Surrogate-model predictions for materials that may not exist

[ML-r²SCAN] Al4IrGe2 (space group R-3m): plasma energy ħω_p = 4.5 eV
[ML-r²SCAN+rVV10 with HSE06 band edges] Pm-3m Cu3Au(100) on F-43m AlSb(110) (remark: this method failed a lab check): n-type Schottky barrier height = 1.0 eV
[ML-r²SCAN+rVV10] NiSi2(110) contact to 1L-BiOI: ideal work of separation (unrelaxed) = 0.3 J/m²
[ML-r²SCAN+rVV10] LuLi5Te4 (space group Immm): predicted E_gap = 1.7 eV